1. amorphous Si0.62Mg0.31La0.07Ox: ML-r2SCAN (remark: a learned potential made the glass) formation energy -2.99 eV/atom
2. triclinic AgSc7B24O48 [P1]: ML-r2SCAN electronic permittivity by r2SCAN 3.15
3. rhombohedral Ba4OsO6(0001) surface [R-3c]: ML-r2SCAN surface energy 0.72 J/m2
4. CuAl/BeTe(001): ML-r2SCAN interface energy 1.08 J/m²
5. trigonal LuCo6Cu9Ge7 [P-31m]: ML-r2SCAN predicted band gap 0.00 eV
6. Tl2PbNpS4 [P2/m], (111) surface: ML-r²SCAN+rVV10 surface energy 0.41 J/m2
7. Ge0.9375Sn0.0625/In0.1875Al0.125Ga0.6875P on GaAs(110): ML-HSE06 + SOC (remark: this method failed a lab check) hole barrier from the first layer into the second 1.16 eV
8. orthorhombic Th2Ta42Sn7Te10(120) surface [Pca2_1]: ML-RPBE adsorption energy of OH by RPBE -1.74 eV
9. bilayer TaRhTe4: ML-r²SCAN+rVV10 (remark: this method failed a lab check) work of separation 0.356 J/m²
10. Os(0001) on VN(110) (rock salt structure): ML-r²SCAN+rVV10 (remark: this method failed a lab check) work of separation 4.25 J/m²
11. In0.3125Al0.125Ga0.5625P–Al0.4375Ga0.5625As0.5625P0.4375 heterointerface on GaAs(110): ML-HSE06 + SOC (remark: this method failed a lab check) electron barrier from the first layer into the second -0.02 eV
12. amorphous Ta0.63Ga0.2Al0.1Zn0.07Ox: ML-r2SCAN (remark: a learned potential made the glass) static dielectric constant 15.0
13. amorphous Nb0.75Zr0.15B0.1Ox: ML-r²SCAN with HSE06's shift (remark: a learned potential made the glass; this method failed a lab check) predicted Tauc gap 4.21 eV
14. cubic KSc10Ga14Cu8 [Im-3]: ML-r2SCAN energy of formation -0.48 eV/atom
15. Fm-3m NaBr(110) on R-3m Bi2Te3(0001): ML-r²SCAN+rVV10 with HSE06 band edges valence offset (film less substrate) -1.59 eV
16. bilayer VRuSe4: ML-r²SCAN+rVV10 (remark: this method failed a lab check) work of separation 0.376 J/m²
17. amorphous Te0.5Ge0.42Zn0.08: ML-r²SCAN+rVV10 (remark: a learned potential made the glass) formation energy 0.01 eV/atom
18. tetragonal K2BeSiS4(001) surface [I-42m]: ML-r2SCAN surface energy 0.36 J/m2
19. monoclinic K2H12BrN4Cl [C2/c]: ML-r²SCAN+rVV10 hole mass 8.3 m_e
20. trigonal MnCo2InC [P3m1]: ML-r²SCAN, from the Fermi surface mean plasma frequency 2.48 eV
21. monoclinic BeCu3As2P2(110) surface [Cm]: ML-RPBE adsorption energy of H by RPBE -0.23 eV
22. amorphous Ba0.92Hf0.08Ox: ML-r²SCAN+rVV10 (remark: a learned potential made the glass) formation energy -2.91 eV/atom
23. orthorhombic Mn4SnGePdO13 [C222_1]: ML-r²SCAN+U energy of formation -1.66 eV/atom
24. Mg8Mn3Sn3Hg2O22 [P-1]: ML-r2SCAN shear modulus 64 GPa
25. tetragonal MgGeP2(001) surface [P-4m2]: ML-r2SCAN ionization energy 4.84 eV
26. triclinic ZnIn3FeBiSe6S2 [P-1]: ML-r²SCAN+rVV10 predicted band gap 0.45 eV
27. triclinic SrCaBe2Si2Sn2(111) surface [P1]: ML-r2SCAN work function 3.78 eV
28. amorphous Zr47Ti39Nb14 oxide: ML-r²SCAN+rVV10 (remark: a learned potential made the glass) density 4.83 g/cm³
29. NiSeO3 (2L): ML-r²SCAN+rVV10 (remark: this method failed a lab check) work of separation 0.344 J/m²
30. amorphous La0.67Mg0.33Ox: ML-r²SCAN+rVV10 (remark: a learned potential made the glass) formation energy -3.39 eV/atom
31. amorphous silicon strontium oxynitride (Si0.76Sr0.24O1.346N0.276): an ML model of a learned potential density 2.99 g/cm³
32. LaLuO3/KTa0.75Nb0.25O3 on NdScO3(001): an ML model of a dielectric-dependent hybrid + SOC (remark: this method failed a lab check) electron barrier from the first layer into the second -3.52 eV